| crystal | space group | case | functional | remark | result |
|---|---|---|---|---|---|
| In0.0625Ga0.9375As/In0.5625Al0.4375As heterostructure (substrate: In0.75Al0.25As(001)) | - | - | ML-HSE06 with spin–orbit coupling | this method failed a lab check | valence band offset ΔEv (positive if lower in In0.5625Al0.4375As) 0.4 eV |
| rhombohedral Sr3Ti8FeRhO19 | No. 146 | - | ML-DFT-r2SCAN | - | Drude plasma energy ħΩ_p 0.7 eV |
| SrZnGaF7 | P21/c | (10-2) surface | ML-DFT-r2SCAN | - | surface energy 0.5 J m-2 |
| crystalline Pd3Hf–amorphous HfO2 interface | - | - | ML-DFT-r2SCAN | a learned potential made the glass | work of separation W_sep without relaxation 2.8 J m-2 |